Predictions of a model fitted to DFT for real and hypothetical materials.

We ran ML-r²SCAN with spin–orbit coupling on GaSiSe$_3$ (space group R-3m) and found that its VB spin-splitting coefficient α is 0.0000 eV Å.
When Ba$_{13}$Sn$_8$Ge$_6$P$_{22}$ (space group I-42m) is calculated with ML-r²SCAN with spin–orbit coupling, the VB spin-splitting coefficient α is 0.0812 eV Å.
We ran ML-r²SCAN with spin–orbit coupling on Li8SnSe6 (space group Pmn21) and found that its VB spin-splitting coefficient α is 0.0997 eV Å.
When the lithium silver chloride LiAgCl$_2$ (space group Fd-3m) is calculated with ML-r²SCAN with spin–orbit coupling, the VB spin-splitting coefficient α is 0.0000 eV Å.
When AuPO4 (space group I-4) is calculated with ML-r²SCAN with spin–orbit coupling, the VB spin-splitting coefficient α is 0.3315 eV Å.
We ran ML-r²SCAN with spin–orbit coupling on CsHg5F11 (space group P4212) and found that its VB spin-splitting coefficient α is 0.0810 eV Å.
We ran ML-r²SCAN with spin–orbit coupling on Sr$_4$NH$_5$ (space group Immm) and found that its VB spin-splitting coefficient α is 0.0000 eV Å.
We ran ML-r²SCAN with spin–orbit coupling on the rubidium indium oxide Rb$_2$In$_4$O$_7$ (space group P-1) and found that its VB spin-splitting coefficient α is 0.0000 eV Å.
We ran ML-r²SCAN with spin–orbit coupling on Sr$_2$BaTeO$_6$ (space group Fm-3m) and found that its VB spin-splitting coefficient α is 0.0000 eV Å.
When NaLiTiS3 (space group Pnma) is calculated with ML-r²SCAN with spin–orbit coupling, the VB spin-splitting coefficient α is 0.0000 eV Å.
When Hf$_4$H$_6$O$_3$S$_2$ (space group P2$_1$/c) is calculated with ML-r²SCAN with spin–orbit coupling, the VB spin-splitting coefficient α is 0.0000 eV Å.
We ran ML-r²SCAN with spin–orbit coupling on Li2YTmTe2S2 (space group R-3m) and found that its VB spin-splitting coefficient α is 0.0000 eV Å.
We ran ML-r²SCAN with spin–orbit coupling on H$_5$ClO$_6$ (space group P2$_1$/c) and found that its VB spin-splitting coefficient α is 0.0000 eV Å.
When the calcium zinc nitride Ca$_2$ZnN$_2$ (space group Cmc2$_1$) is calculated with ML-r²SCAN with spin–orbit coupling, the VB spin-splitting coefficient α is 0.0757 eV Å.
When the magnesium protactinium cadmium chloride Mg$_5$PaCdCl$_{16}$ (space group P-1) is calculated with ML-r²SCAN with spin–orbit coupling, the VB spin-splitting coefficient α is 0.0000 eV Å.
When KSr2PAtN3 (space group Aea2) is calculated with ML-r²SCAN with spin–orbit coupling, the VB spin-splitting coefficient α is 0.1103 eV Å.